Source of all values: a machine-learned model estimating the named method's output, not calculations or measurements. Some random noise has been added.

Within the surrogate r2SCAN approximation, the relaxed film-substrate work of separation for Rh(111) on TiO2(101) (rutile structure) with 3.0 atoms/nm² of Cl between them (remark: not checked against measurements) takes the value about 0.0 J/m2.
Result for a defect pair in SiGe (F-43m) with a single B interstitial next to an extra O atom between lattice sites, surrogate HSE06 level, pair dissociation energy (energy needed to split the neutral pair into isolated neutral defects): 1.5 eV.
The best-site segregation energy obtained with surrogate r2SCAN for Bi at a site normally held by Si at the buried interface of WSi2-covered SiGe(110) (remark: an idealized interface) is -1.0 eV.
Here the segregation energy (best interface site versus semiconductor bulk, negative values favour pile-up) for one Cu atom in an interstitial position at the Si(110) face beneath a layer of Mo3Si (remark: an idealized interface) is given by surrogate r2SCAN as -1.83 eV.
Using surrogate HSE06, we find that the pair binding energy (energy of the isolated neutral defects minus that of the neutral pair) for one B atom in place of a host Ga atom next to the Sr-on-Ga substitution in GaAs is about 0.9 eV.
We report the surrogate r2SCAN segregation energy for the Yb3Ge5/Si(111) heterointerface hosting the Zn_Si substitutional defect (remark: an idealized interface) as -1.1 eV.
The surrogate HSE06 result for the pair stabilization energy (energy saved by combining two neutral defects into a neutral complex) of a complex of the V_O defect and Au on the Ce sublattice at nearest-neighbour separation in CeO2 (Fm-3m) is about 3.0 eV.
For reference, the surrogate r2SCAN+rVV10 impurity-modified work of separation for a film of Ni(001) on Ta-ended ε-TaN-type TaN(0001) with Ti at 10.7 atoms per nm² at the interface (remark: this method has passed no lab check, and failed one on pairs that react) is 4.6 J/m2.
For the binding energy of polar orthorhombic HfO2 with Ca occupying one Hf site sitting right next to substitutional Bi on the Hf site (remark: all defects neutral), surrogate HSE06 yields 4.00 eV.
Here the film-substrate work of separation (including relaxation, with the impurity remaining on the surface where it is more stable) for Ta(110) on Nb2O5(111) (B-type pentoxide structure) with C at a dose of 1.2e15 cm^-2 trapped beneath the film (remark: this method failed a lab check: a work of adhesion's change between two substrates) is given by surrogate r2SCAN+rVV10 as 0.3 J/m2.
The surrogate r2SCAN number for the solute segregation energy (energy with the dopant at its preferred interface site less that with it in the semiconductor) of Te substituting for Si at the buried interface of ZrGe-covered Si(111) (remark: an idealized interface) is about -1.46 eV.
Question: For baddeleyite-type HfO2(001) coated with Ag(111), with O impurities at 1.2e15 cm⁻² at the boundary (remark: this method failed a lab check: a work of adhesion's change between two substrates), what is the work of separation after relaxation in surrogate r2SCAN+rVV10? Answer: about 1.3 J/m².
Surrogate r2SCAN puts the dopant segregation energy (positive if the dopant prefers the semiconductor interior to every interface site) for a single Cu interstitial where ScAg meets Si(110) (remark: an idealized interface) at -1.60 eV.
[surrogate HSE06] The association energy (energy released on pairing, with all species neutral) for the N interstitial next to a single P atom replacing S in WS2 (P63/mmc) is 1.4 eV.
With exchange and correlation described by surrogate HSE06, the binding energy (neutral pair relative to its separate neutral parts, positive if bound) for W at an interstitial site trapped at a vacancy left by a missing In atom in InP is 4.3 eV.
Next is the Se_Si substitutional defect next to an extra F atom between lattice sites in SiGe, ordered as zinc blende (the real alloy is random), where surrogate HSE06 puts the pair stabilization energy (energy saved by combining two neutral defects into a neutral complex) at 1.57 eV.
Modelling NbPt2 on Si(111) with the Pt interstitial at the interface (remark: an idealized interface) with surrogate r2SCAN, one finds that the interfacial segregation energy (energy at the preferred interface site, taking the semiconductor interior as zero) is -1.97 eV.
